Estimates, from a fitted model

compound | ML-estimated average atomic volume [Å³]
TbV2BrO9: 14.5
Ba5Nb0.1Re2.9O16: 15.1
B1 F3 H1 K1 Na2: 13.8
W0.6Mo0.4S2: 17.8
triclinic As1 C8 Cr1 Mn1 O8 (P-1, no. 2): 16.4
Ag7 I1 O10 S1: 14.4
As9 B1 Cu4: 18.7
Rb2Na0.5Li0.5MnO4: 16.9
monoclinic H7 Ni2 O9 P1 Pb1 (P21/c, no. 14): 9.2
Cs1 S3 Ta1: 28
C9H6N12O4Zn4: 11.9
Ag1 Co1 Pr1 Sb5 Si2: 23
Mn2 Nb1 Sb12: 25
Ge4 O15 Rb2 Se2 Sn1: 15.5
InSi1.8H3C1.2O6: 11.8
Tb3Hg3Ge: 24
Ni2 Pb1 Tm2: 19.8
SrSn2: 32
RbGe6Br4O2: 27
monoclinic Ga5 N6 O20 P4 (C2/c, no. 15): 13.7
SrSiF6: 12.1